Estimated by a model fitted to DFT

m-HfO2, one Sn atom in place of a host Hf atom next to a single H interstitial; estimated HSE06; binding energy (positive if they attract) (Fermi level at the host's own trapped hole's level): 0.05 eV